# Machine-learning estimates for known or invented materials

ML-r²SCAN run on V2HfSrO8 in #12, T = 300 K finished: monoisotopic lattice thermal conductivity = 1.92 W/(m·K)
ML-r2SCAN+rVV10 run on HfBa2Te2S2 in #139, T = 300 K finished: monoisotopic lattice thermal conductivity = 2.87 W/(m·K)
ML-r²SCAN run on NbZnNaO4 in #95, T = 300 K finished: monoisotopic lattice thermal conductivity = 3.3 W/(m·K)
ML-r²SCAN run on TaAg3S4 in #215 finished: isotropic average of the lattice thermal conductivity tensor at room temperature without isotopic disorder (phonon Boltzmann equation, r2SCAN meta-GGA) = 1.90 W/(m·K)
ML-r2SCAN+U run on MnSiO3 in #15, T = 300 K finished: monoisotopic lattice thermal conductivity = 3.5 W/(m·K)
ML-r2SCAN+rVV10 run on BeK2Si4O10 in #14, T = 300 K finished: monoisotopic lattice thermal conductivity = 1.81 W/(m·K)
ML-r²SCAN run on AuGa3S6 in #2, T = 300 K finished: monoisotopic lattice thermal conductivity = 4.6 W/(m·K)
ML-r²SCAN run on NbTaLi2O4 in #187, T = 300 K finished: monoisotopic lattice thermal conductivity = 19.9 W/(m·K)
ML-r²SCAN run on Ca7Be3Mo8N18 in P21 finished: isotropic average of the lattice thermal conductivity tensor at room temperature without isotopic disorder (phonon Boltzmann equation, r2SCAN meta-GGA) = 6.7 W/(m·K)
ML-r²SCAN run on Zn2CuFeO3S in P4/nmm, at 300 K finished: monoisotopic lattice thermal conductivity = 4.1 W/(m·K)
ML-r²SCAN run on ZrHf2O6 in #141 finished: isotropic average of the lattice thermal conductivity tensor at room temperature without isotopic disorder (phonon Boltzmann equation, r2SCAN meta-GGA) = 8.7 W/(m·K)
ML-r²SCAN run on SnSc2S5 in #44, temperature: 300 finished: isotropic average of the lattice thermal conductivity tensor at room temperature without isotopic disorder (phonon Boltzmann equation, r2SCAN meta-GGA) = 6.1 W/(m·K)
ML-r²SCAN run on CuTl16HfSb3Se15 in #160, T = 300 K finished: monoisotopic lattice thermal conductivity = 0.281 W/(m·K)
ML-r2SCAN+rVV10 run on Mg5Y6Se3S11 in #148 finished: isotropic average of the lattice thermal conductivity tensor at room temperature without isotopic disorder (phonon Boltzmann equation, r2SCAN meta-GGA) = 2.98 W/(m·K)
ML-r2SCAN+rVV10 run on InZnPTe in #31, T = 300 K finished: monoisotopic lattice thermal conductivity = 14.6 W/(m·K)
ML-r²SCAN run on C14H9BrO3S in #4 finished: isotropic average of the lattice thermal conductivity tensor at room temperature without isotopic disorder (phonon Boltzmann equation, r2SCAN meta-GGA) = 1.27 W/(m·K)